Crystal  Symmetry  System  Method  Remark  Result
CuAl5O9  P321  Al on O's site  ML-r²SCAN with HSE06 band edges  further charges may be stable  trap level E_t − E_v (0/-) 2.82 eV
hexagonal Fe2BV3O12  #176  at T = 300 K  ML-r²SCAN+U  -  lattice thermal conductivity without isotope scattering 3.09 W/(m K)
BaTiO3/KTa0.5Nb0.5O3 heterojunction, (001) orientation, at the in-plane lattice constant of SrTiO3  -  -  an ML model of a dielectric-dependent hybrid+SOC  this method failed a lab check  valence band offset of BaTiO3 with respect to KTa0.5Nb0.5O3 0.47 eV
amorphous Ge23In11Te66  -  -  ML-r²SCAN+rVV10  a learned potential made the glass  dens. 5.56 g cm⁻³
Re dissolved in Cu at 700 K  -  -  ML-r²SCAN  -  ΔG_seg at grain boundaries -0.26 eV
rhombohedral PbMn3Br8  #166  -  ML-r²SCAN+U+rVV10  -  effective mass of a hole (m*_h) 2.19 m_0
orthorhombic BeGaAl2GeN5  #36  -  ML-r²SCAN  -  shear elastic modulus 131 GPa
K3SmSb2  Ibam  -  ML-HSE06  4f levels left out  predicted bandgap 1.67 eV
rhombohedral CsMgF3  #148  at T = 300 K  ML-r²SCAN+U  -  lattice thermal conductivity without isotope scattering 2.10 W/(m K)
hexagonal MnAs(10-10)/monoclinic Cu2SiSe3(010) stack  -  -  ML-r²SCAN+rVV10 with HSE06 band edges  this method failed a lab check  electron Schottky barrier 0.71 eV
orthorhombic Rb6O2Te  #62  (101)-oriented surface  ML-r²SCAN  -  surface energy per unit area 0.22 J m⁻²
tetragonal TlGaSi2O6  #88  -  ML-r²SCAN  -  conduction-band effective mass 1.08 m_0
La3HfIn8N8  P4mm  -  ML-r²SCAN+rVV10  -  compression modulus 91 GPa
Gd3NbO7  Pc  -  ML-r²SCAN  -  static relative permittivity 31.1
rhombohedral ordered Hg0.5Cd0.5Te0.5Se0.5  #160  La_Hg  ML-r²SCAN+rVV10 with HSE06 band edges  further charges may be stable  trap level E_t − E_v (+/0) 0.36 eV
Zr4AlN2  Cmcm  (131) surface  ML-r²SCAN  -  work function φ 3.41 eV